{"formula": "Fe₄Sc₃Zr₆Ge₈", "sg": "#127", "xc": "ML-GGA-PBEsol", "heat of formation [eV atom⁻¹]": -0.8}
{"formula": "amorphous Si88Sr12 oxide", "xc": "ML-HSE", "remark": "a learned potential made the glass", "estimated band gap Eg including band-tail states [eV]": 5.5}
{"formula": "Sn₁₁Cu₂Mg₄La₃Sr₃", "sg": "#166", "xc": "ML-r²SCAN", "estimated energy gap [eV]": 0.0}
{"formula": "VSn₂FeO₈", "sg": "#122", "case": "(110) surface plane", "xc": "ML-r²SCAN", "ionisation energy [eV]": 7.5}
{"formula": "Fm-3m BaO(100) on Cmcm MgTi2O5(110), fit 2", "xc": "ML-r²SCAN+rVV10 with HSE06 band edges", "valence-band offset (BaO minus MgTi₂O₅) [eV]": 1.4}
{"formula": "Ca₆N₃P", "sg": "#14", "case": "(101̄) surface plane, from the bulk band edges", "xc": "ML-r²SCAN+rVV10", "ionisation energy [eV]": 2.9}
{"formula": "ZrMg₁₄Y", "sg": "#6", "xc": "ML-r²SCAN", "estimated energy gap [eV]": 0.0}
{"formula": "CsLiHgS2", "sg": "Cmme", "xc": "ML-r²SCAN+rVV10", "estimated energy gap [eV]": 2.8}
{"formula": "glassy Mg₀.₄₉Ta₀.₂₉Si₀.₂₂O₁.₆₅₅", "xc": "ML-r²SCAN", "remark": "a learned potential made the glass", "estimated band gap Eg including band-tail states [eV]": 4.0}
{"formula": "C₁₆H₃₈N₄O₄", "sg": "#2", "case": "migration of the N vacancy, ion charge: 1, path: the easiest", "xc": "ML-HSE06 on a learned potential's paths", "migration barrier Em [eV]": 1.2}
{"formula": "Al₃Sc₃Y₂N₈", "sg": "#31", "xc": "ML-HSE06 with spin-orbit coupling where it matters, averaged at 300 K, over all directions", "average effective mass of holes with the HSE06 hybrid functional [m_0]": 1.0}
{"formula": "AlHfPt₂", "sg": "#47", "xc": "ML-r²SCAN", "heat of formation [eV atom⁻¹]": -1.1}
{"formula": "amorphous Ge43Te32Se25", "xc": "ML-r²SCAN+rVV10", "remark": "a learned potential made the glass", "formation energy E_f [eV atom⁻¹]": 0.0}
{"formula": "glassy Zn₀.₅₉In₀.₂Sn₀.₁₃Ga₀.₀₈O₁.₂₇", "xc": "ML-r²SCAN+rVV10", "remark": "a learned potential made the glass", "formation energy E_f [eV atom⁻¹]": -1.7}
{"formula": "AlCuRh₂", "sg": "#31", "xc": "ML-r²SCAN", "resistivity ρ at 300 K [uOhm cm]": 17}
{"formula": "Fd3̄m Co₃O₄ (100)/C2/m BiSe₂ (100) heterostructure", "xc": "ML-r²SCAN+rVV10 with HSE06 band edges", "valence-band offset (Co₃O₄ minus BiSe₂) [eV]": -1.4}